Machine-learning estimates, not calculations

estimated hybrid DFT (HSE06) run on ferroelectric orthorhombic HfO2, (Ni_i–Si_Hf) defect complex (remark: shallow levels aren't counted) finished: transition level above valence band (+3/+2) = 1.38 eV